formula  symmetry  system  functional  remark  result
Cu1 Mg1 Rb1 Se2  Cmme, #67  -  ML-r2SCAN+rVV10  -  G-modulus 11.7 GPa
rock salt-type SrO(001)/La(111) interface  -  -  ML-r2SCAN+rVV10 with HSE06 band edges  -  Schottky barrier Φn 0.75 eV
Ca18 Ge2 O36 Pd1 Si6  Fmmm, #69  -  ML-r2SCAN  -  static k value 15.5
I1 P5  Pmc21, #26  (010) face  ML-r2SCAN+rVV10  -  VBM depth below vacuum 5.47 eV
Ir  Fm-3m, #225  single sulfur impurity atom  ML-r2SCAN  -  enthalpy of dissolution of the solute from its elemental form 2.83 eV
C21H21BrO3Sn  R3, #146  -  ML-r2SCAN+rVV10  -  predicted VBM–CBM gap 3.68 eV
Ba2 Cr1 Sb3 Te8  Cm, #8  -  ML-r2SCAN and r2SCAN+rVV10  -  static k value 50.0
C10 Hf5 N3 Ta8  P2/c, #13  -  ML-r2SCAN, quasi-harmonic to first order  -  αV/3 at room temperature (r2SCAN) 6.0 ppm/°C
Co2 Lu2 Ru1  Immm, #71  -  ML-r2SCAN  -  predicted VBM–CBM gap 0.00 eV
Mn1 Ta2 W21  Cm, #8  -  ML-r2SCAN  -  G-modulus 148 GPa
Ni-W-P-Si metallic glass (35 at.% W, 13 at.% P and 13 at.% Si, balance Ni)  -  -  ML-r2SCAN  a learned potential made the glass; the modulus is about 15% above a fully relaxed glass's  Young's modulus 186 GPa
Ir12 Mn1 Ru3  P4/mmm, #123  -  ML-r2SCAN, quasi-harmonic to first order  -  αV/3 at room temperature (r2SCAN) 6.9 ppm/°C
Na3PSe4  I-43m  -  ML-r2SCAN  -  ε_elec from r2SCAN 4.83
S2 Se1 Sr6 Te3  C2/m, #12  (131) face, from the bulk band edges  ML-HSE06  -  VBM depth below vacuum 4.68 eV
Ni2AlGa  Fm-3m  neutral Ga vacancy, Ga-rich  ML-r2SCAN  -  formation energy E_f 1.38 eV
Al2 Mg1 O6 Si1  R3, #146  -  ML-r2SCAN  -  bulk modulus B 238 GPa
Ag1 Al1 Mo2 O8  C2/c, #15  -  ML-r2SCAN  -  predicted VBM–CBM gap 2.74 eV
Ga2 In1 Te4  P-42m, #111  -  ML-r2SCAN+rVV10  -  predicted VBM–CBM gap 0.00 eV
Zn0.0625Cd0.9375Te/CdS0.1875Se0.0625Te0.75 interface, coherently strained to (110)-oriented In0.75Al0.25Sb  -  -  ML-HSE06 + spin-orbit coupling  this method failed a lab check  CBM of the second layer relative to the first layer -0.38 eV
TaP(001) (I41md)/Ge2As2Te5(0001) (P-3m1) stack  -  -  ML-r2SCAN+rVV10 with HSE06 band edges  this method failed a lab check  Schottky barrier Φn 0.05 eV
a-HfAlZrSiON (19.8 at.% Hf, 10.5 at.% Al, 6.6 at.% Zr, 1.9 at.% Si, 38.5 at.% O and 22.6 at.% N)  -  -  ML-r2SCAN+rVV10  a learned potential made the glass  formation energy E_f -2.77 eV atom⁻¹
Bi1 O19 Ta7  P-6c2, #188  V_{O} center  ML-HSE06  further charges may be stable  (+1/0) defect level above the top of the valence band 3.37 eV
C3 Cd4 Si5  R-3m, #166  -  ML-r2SCAN  -  resistivity ρ at 300 K 14.6 μΩ-cm
In0.125Ga0.875As/In0.4375Ga0.5625P interface, coherently strained to (001)-oriented Al0.6875Ga0.3125As  -  -  ML-HSE06 + spin-orbit coupling  this method failed a lab check  VBM of the first layer relative to the second layer 0.50 eV
amorphous SiO2/HfO2 with an oxide layer of 75% Ti and 25% B  -  -  ML-r2SCAN  a learned potential made the glass; this method failed a lab check; the HfO2 is largely crystalline  shift in threshold voltage -0.097 V
AgInS2(101) (I-42d)/ScTaO4(010) (P2/c) junction  -  -  ML-r2SCAN+rVV10 with HSE06 band edges  -  VBM of the film relative to the substrate 2.48 eV
amorphous Ga0.9P0.1O1.6 on 4H-SiC  -  -  ML-r2SCAN with hybrid band edges  a learned potential made the glass; this method failed a lab check  conduction band offset (insulator relative to the semiconductor) -0.57 eV
Bi1 Hg1 N1  C2/m, #12  -  ML-r2SCAN  without LO-TO splitting  ω_max(Γ) 2270 1/cm
Pnnm Zr2Se(010) on P-43m Cu3NbSe4(110)  -  -  ML-r2SCAN+rVV10 with HSE06 band edges  this method failed a lab check  Schottky barrier Φn 0.71 eV
GaAs0.375Sb0.625/InAs0.5625P0.4375 interface, coherently strained to (001)-oriented InP  -  -  ML-HSE06 + spin-orbit coupling  this method failed a lab check  CBM of the second layer relative to the first layer -0.48 eV
MgSnP2  I-42d  -  ML-r2SCAN, quasi-harmonic to first order  -  αV/3 at room temperature (r2SCAN) 4.5 ppm/°C
A-type sesquioxide-type La2O3(0001)/Sb(0001) interface  -  -  ML-r2SCAN+rVV10 with HSE06 band edges  -  Schottky barrier Φn 3.14 eV